{"compound": "B3 Ge1 Ir2 Sc2", "space_group": "Cm, no. 8", "method": "ML-r²SCAN", "resistivity–mean free path product along the best axis [×10⁻¹⁶ Ω m²]": 12}
{"compound": "Au1 B1 Sr1", "space_group": "P-62m, no. 189", "method": "ML-r²SCAN", "resistivity–mean free path product along the best axis [×10⁻¹⁶ Ω m²]": 14}
{"compound": "Ta4Mo3Cr", "space_group": "P4/mmm", "method": "ML-r²SCAN", "resistivity–mean free path product along the best axis [×10⁻¹⁶ Ω m²]": 6.4}
{"compound": "Au1 Bi1 Te2", "space_group": "C2/m, no. 12", "method": "ML-r²SCAN", "resistivity–mean free path product along the best axis [×10⁻¹⁶ Ω m²]": 15}
{"compound": "NiRh2Al3", "space_group": "C2/m", "method": "ML-r²SCAN", "resistivity–mean free path product along the best axis [×10⁻¹⁶ Ω m²]": 11}
{"compound": "H6 Hf15 Rh2 Sn9", "space_group": "P-3m1, no. 164", "method": "ML-r²SCAN", "resistivity–mean free path product along the best axis [×10⁻¹⁶ Ω m²]": 18}
{"compound": "Hf3 Ni1 S5 Tl1", "space_group": "Pmmm, no. 47", "method": "ML-r²SCAN", "resistivity–mean free path product along the best axis [×10⁻¹⁶ Ω m²]": 22}
{"compound": "Co3 Ir1", "space_group": "R-3m, no. 166", "method": "ML-r²SCAN", "resistivity–mean free path product along the best axis [×10⁻¹⁶ Ω m²]": 5.6}
{"compound": "Cu1 Mn3 Ti2", "space_group": "Pmm2, no. 25", "method": "ML-r²SCAN", "resistivity–mean free path product along the best axis [×10⁻¹⁶ Ω m²]": 11}
{"compound": "Co1 Fe1 Mo1 Ni1", "space_group": "I-4m2, no. 119", "method": "ML-r²SCAN", "resistivity–mean free path product along the best axis [×10⁻¹⁶ Ω m²]": 10}
{"compound": "Al1 Co2 Cu1", "space_group": "P4/mmm, no. 123", "method": "ML-r²SCAN", "resistivity–mean free path product along the best axis [×10⁻¹⁶ Ω m²]": 10}
{"compound": "ZrPtGeRh2", "space_group": "I4mm", "method": "ML-r²SCAN", "resistivity–mean free path product along the best axis [×10⁻¹⁶ Ω m²]": 15}
{"compound": "Ti4CrSi3", "space_group": "I4/mcm", "method": "ML-r²SCAN", "resistivity–mean free path product along the best axis [×10⁻¹⁶ Ω m²]": 20}
{"compound": "Ni4AuZn3", "space_group": "Pmma", "method": "ML-r²SCAN", "resistivity–mean free path product along the best axis [×10⁻¹⁶ Ω m²]": 10}
{"compound": "Cr2 Ga3 Hf1 Ru3 Ti3", "space_group": "P-3m1, no. 164", "method": "ML-r²SCAN", "resistivity–mean free path product along the best axis [×10⁻¹⁶ Ω m²]": 45}
{"compound": "Cd1 Hg1 Mg5 Sr1", "space_group": "C2/m, no. 12", "method": "ML-r²SCAN", "resistivity–mean free path product along the best axis [×10⁻¹⁶ Ω m²]": 14}